compound  functional  remark  energy of formation (E_form) [eV/atom]
a-(Al2O3)0.381(SiO2)0.358(Y2O3)0.112(TiO2)0.149  ML-DFT (r2SCAN)  a learned potential made the glass  -3.19
a-La0.49Mg0.38Y0.13O0.783N0.352  ML-DFT (r2SCAN)  a learned potential made the glass  -2.38